A fitted model's guesses for possibly hypothetical materials

* PtAl2/ZnO (10-10) Schottky junction: ML-r2SCAN with HSE06 band edges (remark: this method failed a lab check) φBn -0.25 eV
* orthorhombic ordered Mg0.5Cd0.5S (space group Pmc21), S vacancy defect (VS): ML-DD-RSH-CAM (remark: further charges may be stable) (-/0) level relative to the valence band maximum 3.99 eV
* Hf5Ge3/CdSe (0001) Schottky junction: ML-r2SCAN with HSE06 band edges (remark: this method failed a lab check) φBn -0.56 eV
* orthorhombic ordered K0.5Na0.5CaCl3 (space group Ima2): ML-r2SCAN+rVV10 formation energy -2.54 eV atom⁻¹
* Cu3Al (100)/SrH2 (011): ML-r2SCAN+rVV10 with HSE06 band edges (remark: this method failed a lab check) φBn 1.30 eV
* amorphous Y46Si24Al23Ti7 oxide: an ML model of a learned potential volumetric mass density 3.98 g/cm3
* SrCa(BO3)F (space group Cm): ML-r2SCAN high-frequency dielectric constant 2.70
* ScNiSi/Si (110) Schottky junction: ML-r2SCAN with HSE06 band edges (remark: this method failed a lab check) φBn 0.34 eV